Predictions of a model fitted to DFT for possibly hypothetical materials.

CuGa3As2Te2 (space group P-4m2)
functional: ML-HSE06 with spin-orbit coupling
predicted E$_{g}$: 0.82 eV

PuMn$_{2}$PbO$_{8}$ (space group Cmmm)
functional: ML-hybrid DFT (HSE06)
predicted E$_{g}$: 1.10 eV

Al$_{3}$Ca$_{2}$Si$_{3}$O$_{12}$F (space group P2$_{1}$/m)
functional: ML-hybrid DFT (HSE06)
predicted E$_{g}$: 6.78 eV

ZnGdAtSBr$_{4}$ (space group P2$_{1}$/m)
functional: ML-hybrid DFT (HSE06)
predicted E$_{g}$: 2.90 eV